Estimates, from a fitted model

Columns: ML-estimated elastic constant C33 [GPa]; ML-estimated room-temperature thermal conductivity [W/(m K)]; ML-estimated volume per atom [Å³]
I4/mmm ErNi2O2C = 280 13.4 11.24
Eu4SnCl6O3 = 65 1.13 22.6
Sm2ZnO4 = 220 3.46 14.69
MnAs2 = 150 4.77 17.56
Cr2CsK3O8 = 49 1.47 17.83
P-3m1 TeH2O2 = 42 1.93 12.31
I4/mcm Li2Au = 67 68 15.54
BaAl12O19 = 350 6.9 9.71
Mg0.035Zr0.035Al0.2325Ga0.6975N = 340 15.2 11.44
RbYF4 = 90 2.52 16.74
V0.97Os0.03Si2 = 430 17.3 12.82
Pd25Sn9 = 230 13.2 15.73
SrFe(CO3)2 = 90 2.95 11.64
Mg0.99Mn0.01O2H2 = 49 15.7 8.19
Sr11Hf2N10 = 130 1.83 19.85
R-3 MgMnZnNiSi4O12 = 240 3.44 11.07
BaPrFe0.4Sc0.6CuO5.15 = 190 2.42 13.20
Fe0.29Co0.71F2 = 170 3.52 11.81
Mg2Zn6Co2N3F11 = 160 2.45 11.59
Mn3GaCl9 = 32 1.06 25.0
K2ZrTaCdF13 = 57 0.89 14.94
Rb3LaF6 = 51 1.19 21.9
B0.3Cr0.7N = 580 14.6 8.54
P63/mmc Mn3B = 290 10.1 9.98